Surrogate-model predictions

At the estimated HSE06 level, Ag on Cu's site next to Zr on Cu's site in Cu2O in Pn-3m shows a binding energy (positive if they attract) (Fermi level at the conduction band's bottom) of 0.14 eV.
According to surrogate HSE06, the Li_i-Na_i associate in low quartz (SiO2) has a binding energy (positive if they attract) (Li_i(-1) + Na_i(+1) → Li_i–Na_i(0)) of 2.18 eV.
At the surrogate HSE06 level, Cu on W's site next to Li on W's site in 2H-WSe2 in P63/mmc shows a binding energy (positive if they attract) (Cu_W(-1) + Li_W(-1) → Cu_W–Li_W(-2)) of 1.05 eV.
At the ML-predicted HSE06 level, the Ge_C-O_i associate in cubic diamond (C) shows a binding energy (positive if they attract) (between neutral defects) of 0.03 eV.